Estimated by a model fitted to DFT

Pm-3n Nb3Sn(110) on R-3m CaCN2(01-12) / ML-r2SCAN+rVV10 (remark: this method failed a lab check: work of separation) / work of separation 1.2 J/m2
Si3N4 (10-10) (P63/m) grown on BaZnF4 (110) (Cmc21) / ML-r2SCAN+rVV10 / work of separation 1.7 J/m2
P-3m1 CaCd2P2(10-11) on R-3 CaSnO3(01-12) / ML-r2SCAN+rVV10 / work of separation 1 J/m2
Be (0001) (P63/mmc) grown on CuGaO2 (01-12) (R-3m) / ML-r2SCAN+rVV10 (remark: this method failed a lab check: work of separation) / work of separation 1.5 J/m2
P4/mbm V3B2(201) on Fd-3m Ge(100) / ML-r2SCAN+rVV10 (remark: this method failed a lab check: work of separation) / work of separation 2.9 J/m2
BaSnO3 (110) (Pm-3m) grown on CdSe (110) (F-43m) / ML-r2SCAN+rVV10 / work of separation 1.2 J/m2
Fm-3m Co2MnGa(110) on Pm-3m KZnF3(110) / ML-r2SCAN+rVV10 (remark: this method failed a lab check: work of separation) / work of separation 1 J/m2
Au (111) (Fm-3m) grown on Nb3Al2C (100) (P4132) / ML-r2SCAN+rVV10 / work of separation 3.3 J/m2
Pm-3m TiIr3(100) on Pbam Ru5Si3(010) / ML-r2SCAN+rVV10 / work of separation 5 J/m2
Pb (111) (Fm-3m) grown on PtSi (100) (Pnma) / ML-r2SCAN+rVV10 / work of separation 1.9 J/m2
MoSi2 (101) (I4/mmm) grown on PaN (111) (Fm-3m) / ML-r2SCAN+rVV10 / work of separation 3.9 J/m2
K (110) bonded to Li2CO3 (001) (zabuyelite type) / ML-r2SCAN+rVV10 (remark: this method failed a lab check: a work of adhesion's change between two substrates) / work of separation 0.5 J/m2
KMgF3 (100) (Pm-3m) grown on Li2O (111) (Fm-3m) / ML-r2SCAN+rVV10 / work of separation 0.9 J/m2
ZnSiAs2 (110) (I-42d) grown on MgAl2Se4 (0001) (R-3m) / ML-r2SCAN+rVV10 / work of separation 0.2 J/m2
I4/mcm CuAl2(101) on P-3m1 ZrSe2(0001) / ML-r2SCAN+rVV10 (remark: this method failed a lab check: work of separation) / work of separation 0.6 J/m2
TmAu (110) (Pm-3m) grown on Si2N2O (100) (Cmc21) / ML-r2SCAN+rVV10 (remark: this method failed a lab check: work of separation) / work of separation 3.1 J/m2
Ho (0001) (P63/mmc) grown on DyH2 (111) (Fm-3m) / ML-r2SCAN+rVV10 / work of separation 2 J/m2
InS (010) (Pnnm) grown on CaCl2 (110) (Pnnm) / ML-r2SCAN+rVV10 / work of separation 0.6 J/m2
P6/mmm YSi2(11-20) on P21/m Ir4Si5(001) / ML-r2SCAN+rVV10 / work of separation 2.3 J/m2
Pm-3m RuAl(110) on P-6m2 WC(10-10) / ML-r2SCAN+rVV10 / work of separation 5.1 J/m2
Rh (111) bonded to Ta3N5 (011) (pseudobrookite type) / ML-r2SCAN+rVV10 (remark: this method failed its lab check) / work of separation 2.1 J/m2
Cu (111) bonded to RuO2 (101) (rutile type) / ML-r2SCAN+rVV10 (remark: this method has passed no lab check, and failed one on pairs that react) / work of separation 1.9 J/m2
Al3Sc (111) bonded to MgF2 (100) (rutile type) / ML-r2SCAN+rVV10 (remark: this method failed a lab check: a work of adhesion's change between two substrates) / work of separation 0.3 J/m2
Pb (001) bonded to MgGa2O4 (001) (spinel type) / ML-r2SCAN+rVV10 (remark: this method failed a lab check: a work of adhesion's change between two substrates) / work of separation 0.4 J/m2